README: all listed values are machine-learned estimates of what the stated method would give and should not be cited as calculations or measurements. Some random noise has been added.

Entry for the Co(0001)/TaN-ended ε-Fe2N-type Ta2N(-12-11) interface after the addition of an amount of P equivalent to 0.37 ML (remark: not checked against measurements): ML-estimated r2SCAN interfacial work of separation = 4.0 J/m².
The work of separation (relaxed, with the impurity staying on whichever surface gives the lower energy) that ML-estimated r2SCAN assigns to the Cu(111)-on-rock salt-type TiN(001) interface carrying an amount of B equivalent to 0.15 ML (remark: not checked against measurements) is 1.9 J/m².
For a system consisting of an interface holding a sheet density of 7.6e14 O atoms per cm² between Pt(111) and rock salt-type VN(001) (remark: not checked against measurements), the ML-estimated r2SCAN interfacial work of separation (both surfaces relaxed, impurity retained by the one that binds it more strongly) is 0.2 J/m².
This section concerns TiN(001) bonded to CuAl2-type Ni2B(101) with an amount of Cl equivalent to 0.50 ML in between (remark: this method has passed no lab check, and failed one on pairs that react), whose work of separation (relaxed separated slabs minus the joined interface, per unit area, with the impurity on its preferred side) in ML-estimated r2SCAN+rVV10 is 1.52 J/m².
